Surrogate-model predictions for possibly hypothetical materials.

Task: estimate the ML-r2SCAN result for a (211) slab of Ti4Ru3Ga intermetallic (P4/mmm).
Answer: surface energy per unit area 2.49 J m⁻²

Task: estimate the ML-r²SCAN+rVV10 result for a (01-18) slab of Sr2Cu2In intermetallic (R-3m).
Answer: electron work function 2.94 eV

Q: What does ML-r²SCAN+rVV10 give for the Sn(100)/LiZnP(110) interface (remark: this method failed a lab check)?
A: The work of separation is 0.67 J m⁻².

Task: estimate the ML-r2SCAN result for Zr9Te3Rh2O30 (Cm).
Answer: heat of formation -2.62 eV/atom

Q: What does ML-r²SCAN+U give for CaCrTa2O8 (C2/m)?
A: The estimated bandgap is 0.57 eV.

Task: estimate the ML-r²SCAN+rVV10 result for bilayer TaSBr2 (remark: this method failed a lab check).
Answer: work of separation 0.238 J m⁻²

Q: What does ML-r2SCAN give for gold aluminum tungsten oxide (AuAlWO6) (P1)?
A: The valence-band hole effective mass is 2.68 m_e.

Q: What does ML-HSE06 give for Ba2TmNbO6 (Fm-3m)?
A: The ε_inf is 4.22.

Task: estimate the ML-r2SCAN result for NbRhIr intermetallic (P63/mmc).
Answer: heat of formation -0.57 eV/atom

Q: What does ML-r2SCAN give for CaPd4Ga2Sn intermetallic (R-3m)?
A: The heat of formation is -0.63 eV/atom.

Q: What does ML-r²SCAN+rVV10 give for a (0001) slab of sodium gadolinium telluride (NaGdTe2) (R-3m)?
A: The VBM depth below vacuum is 3.38 eV.

Task: estimate the ML-r²SCAN with HSE06 band edges result for a Cr dopant on a Zn site in zinc nitride fluoride (Fd-3m) (remark: further charges may be stable).
Answer: (0/-1) charge transition level above the VBM 2.61 eV

Q: What does ML-r2SCAN give for amorphous ZrO2 with a Co3Mn metal gate (remark: a learned potential made the glass; this method failed a lab check)?
A: The effective work function (EWF) is 4.33 eV.

Task: estimate the ML-r²SCAN with HSE06 band edges result for Lu3Si5 on a diamond(001) substrate (remark: this method failed a lab check).
Answer: Schottky barrier Φn 4.35 eV

Q: What does ML-r²SCAN+rVV10 give for C14H14O4 (P21) (remark: without LO-TO splitting)?
A: The highest optical phonon frequency at Γ is 3284 cm-1.

Q: What does ML-r²SCAN with hybrid band edges give for an amorphous B0.6Ti0.4O1.7/Ga2AsSb gate stack (remark: a learned potential made the glass; this method failed a lab check)?
A: The CBO (insulator minus the semiconductor) is 1.66 eV.

Task: estimate the ML-r²SCAN+rVV10 result for a (10-10) slab of yttrium scandium arsenide (Y3Sc2As4) (P6/mmm).
Answer: electron work function 3.74 eV

Q: What does ML-HSE06 give for Cl on O's site in LuNbO4 (P2/c) (remark: further charges may be stable)?
A: The (+1/0) charge transition level above the VBM is 3.93 eV.

Q: What does ML-r2SCAN give for the Cu_Rh + Rh_Cu antisite pair in Rh2CuZn3 intermetallic (P4/mmm) (charge: 0)?
A: The energy required to interchange two atoms on nearby lattice sites is -0.01 eV.

Q: What does ML-HSE06 give for lanthanum vanadate (Cmc21)?
A: The heat of formation is -3.04 eV/atom.

Task: estimate the ML-r2SCAN result for Zr2Zn3Co intermetallic (F222).
Answer: heat of formation -0.26 eV/atom

Task: estimate the ML-GW (G0W0 from r²SCAN) result for RaPo (R-3m).
Answer: estimated bandgap 2.68 eV

Task: estimate the ML-r2SCAN result for amorphous HfO2 with a largely disordered Mg3Ba metal gate (remark: a learned potential made the glass).
Answer: unrelaxed interfacial separation energy per unit area 2.24 J m⁻²

Task: estimate the ML-r2SCAN result for kröhnkite-type Na2Cd(SO4)2·2H2O.
Answer: valence-band hole effective mass 6.1 m_e

Q: What does ML-r²SCAN+U+rVV10 give for NaTi3Cl8 (Cm)?
A: The valence-band hole effective mass is 5.7 m_e.

Q: What does ML-r²SCAN+rVV10 give for SnSe2 monolayer supported on In(001)?
A: The unrelaxed separation energy per unit area is 1.26 J m⁻².

Q: What does ML-r2SCAN give for PrY3 intermetallic (Pm-3m)?
A: The bulk resistivity at room temperature is 69 uOhm cm.

Q: What does ML-r²SCAN+rVV10 give for Sr4ZnCd3O8 (Ima2)?
A: The heat of formation is -2.18 eV/atom.

Q: What does ML-r2SCAN give for Y in Ru at 400 K?
A: The Gibbs energy of GB segregation is -1.16 eV.

Task: estimate the ML-r²SCAN+rVV10 result for Hg2As3Br (C2/c).
Answer: valence-band hole effective mass 0.66 m_e

Q: What does ML-r²SCAN0 give for indium scandium oxide (In3ScO6) (R-3)?
A: The low-frequency dielectric constant is 11.2.

Q: What does ML-r²SCAN+D3 give for non-crystalline germanium-antimony-tellurium-selenium (6 at.% Ge, 14 at.% Sb, 11 at.% Te and 69 at.% Se) (remark: a learned potential made the glass)?
A: The per-atom formation energy is -0.04 eV/atom.